Formula & Symmetry & System & Method & Remark & Result \\
\hline
scandium oxychloride & P4/nmm & - & ML-HSE06+D3 & - & predicted bandgap energy 5.73 eV \\
interface of β-(AlxGa1−x)2O3 (x = 0.375) with β-(AlxGa1−x)2O3 (x = 0.625) on a (001) β-Al1.25In0.5Ga0.25O3 substrate & - & - & an ML model of a dielectric-dependent hybrid + spin-orbit coupling & this method failed a lab check & conduction band step from the first layer to the second layer 0.46 eV \\
Ta with Ni in solid solution (800 K) & - & - & ML-r2SCAN & - & Gibbs free energy of grain boundary segregation -1.30 eV \\
amorphous Al13.1Si12.4Hf9.9O64.5 & - & - & ML-r²SCAN+rVV10 & a learned potential made the glass & mass density ρm 4.69 g/cc \\
Hf(0001)/B2O3(01−11) (trigonal boria structure) stack & - & - & ML-r²SCAN+rVV10 with HSE06 band edges & - & φBn 3.16 eV \\
CuAu-I-type MnPt(110)/orthorhombic SrH2(100) stack & - & - & ML-r²SCAN+rVV10 with HSE06 band edges & this method failed a lab check & φBn 1.73 eV \\
Co7Mg3 glass & - & - & ML-r2SCAN & a learned potential made the glass & mass density ρm 6.05 g/cc \\
Bi(0001)–1L HfS2 interface & - & - & ML-r²SCAN+rVV10 & - & unrelaxed W_sep 0.29 J/m² \\
amorphous Te20.5Ta11O68.5 & - & - & ML-r2SCAN & a learned potential made the glass & static dielectric constant ε0 22.5 \\
ZnGa2SiPS & Cmc21 & - & ML-r²SCAN+rVV10 & - & bulk modulus K 76 GPa \\
amorphous Si–Al–La–O–N (23.3 at.% Si, 8.7 at.% Al, 7.5 at.% La, 40 at.% O and 20.6 at.% N) & - & - & ML-r2SCAN & a learned potential made the glass & predicted gap with tail states 3.25 eV \\
LaHfTaO6 & P63/mmc & Fe atom occupying a Ta lattice site & ML-r²SCAN with HSE06 band edges & further charges may be stable & charge-state transition level (+/0) referenced to the VBM 0.97 eV \\